KDyS2 in I41/amd by ML-G0W0 with spin-orbit coupling (remark: 4f levels left out) -> estimated electronic band gap 3.87 eV
Rb2K4Se3Cl12 in I-42m by ML-hybrid DFT (HSE06) -> estimated electronic band gap 3.25 eV
WCu6SiS8 in F-43m by ML-hybrid DFT (HSE06) -> estimated electronic band gap 2.10 eV
calcium magnesium mercury fluoride (Ca2MgHgF8) in I4/mmm by ML-hybrid DFT (HSE06) -> estimated electronic band gap 5.23 eV
PdTeSe in P-3m1 by ML-hybrid DFT (HSE06) -> estimated electronic band gap 0.00 eV
thorium tantalum oxide (ThTaO4) in I4_1/a by ML-hybrid DFT (HSE06) -> estimated electronic band gap 1.99 eV
KCuScTe3 in Cmcm by ML-hybrid DFT (HSE06) -> estimated electronic band gap 0.00 eV
sodium molybdenum oxide (Na4MoO5) in P-1 by ML-DD-RSH-CAM with spin-orbit coupling -> estimated electronic band gap 6.13 eV
TlAgCeBr6 in P-31c by ML-hybrid DFT (HSE06) -> estimated electronic band gap 1.42 eV
IrRhPSe6 in P-31c by ML-hybrid DFT (HSE06) -> estimated electronic band gap 0.00 eV
PtZr3Se8Br6Cl8 in P-1 by ML-hybrid DFT (HSE06) -> estimated electronic band gap 2.07 eV
KMoO5IrCl in P4/nmm by ML-hybrid DFT (HSE06) -> estimated electronic band gap 0.83 eV